A fitted model's guesses (not first-principles results)

ML-r2SCAN+rVV10 gives the (11-20) surface of Pr2Zn4PSe3S2 (P3m1) a surface energy of 0.77 J/m2.
ML-r2SCAN with HSE06's shift gives amorphous Ge39P17Te24Se20 (remark: a learned potential made the glass; this method failed a lab check) a predicted Tauc gap of 0.54 eV.